Surrogate-model predictions

Calculations on P on B's site next to interstitial C in h-BN (space group P63/mmc) with ML-estimated HSE06 hybrid DFT (remark: shallow levels aren't counted) yield a (2+/+) charge transition level above the VBM of 0.82 eV. With ML-predicted HSE06 hybrid DFT, we obtain for Ga on Al's site next to N on O's site in θ-Al2O3 (space group C2/m) (remark: shallow levels aren't counted) a (0/-) charge transition level above the VBM of 2.53 eV. Calculations on a Mg–Zr defect pair (Mg_La–Zr_La) in hexagonal lanthanum sesquioxide (space group P-3m1) with ML-predicted HSE06 hybrid DFT (remark: shallow levels aren't counted) yield a (0/2-) charge transition level below the CBM of 0.43 eV. With ML-predicted r2SCAN meta-GGA, we obtain for the B–vacancy pair moving on the Si sublattice in elemental silicon (2- charge state) a migration barrier of 2.25 eV. Calculations on a B–Ca defect pair (B_Hf–Ca_Hf) in baddeleyite-type hafnium(IV) oxide with ML-predicted HSE06 hybrid DFT (remark: shallow levels aren't counted) yield a (0/-) charge transition level above the VBM of 0.93 eV. With estimated HSE06 hybrid DFT, we obtain for Be on Si's site next to interstitial F in 3C-SiC (space group F-43m) a complex binding energy ((Be_Si–F_i)⁰ formed from Be_Si⁻ + F_i⁺, positive = bound) of 2.45 eV. Calculations on a Si–C defect pair (Si_C–C_i) in carbon (space group Fd-3m) with ML-predicted HSE06 hybrid DFT yield a complex binding energy ((Si_C–C_i)⁻ formed from Si_C⁰ + C_i⁻, positive = bound) of 2.11 eV. Calculations on the Ti–vacancy pair moving on the B sublattice in zinc-blende boron monoarsenide (2- charge state) with ML-estimated r2SCAN meta-GGA yield a migration barrier of 3.6 eV. Calculations on Ta migration by the interstitial mechanism in BeO (space group P63mc) (wurtzite, charge +2) with ML-estimated r2SCAN meta-GGA yield a migration barrier of 2.05 eV. With ML-estimated HSE06 hybrid DFT, we obtain for Ta on Si's site next to a vacancy of Si in Si2N2O (space group Cmc21) a complex binding energy (neutral defects, positive = bound) of 4.25 eV. With ML-r2SCAN meta-GGA, we obtain for Mo migration by the interstitial mechanism in CdTe (space group F-43m) (zinc-blende, charge +4) a migration barrier of 1.25 eV. Calculations on a Na–Sr defect pair (Na_Zr–Sr_Hf) in hafnium zirconate (space group Pc) (an ordered alloy) with ML-predicted HSE06 hybrid DFT yield a complex binding energy (neutral defects, positive = bound) of 1.2 eV.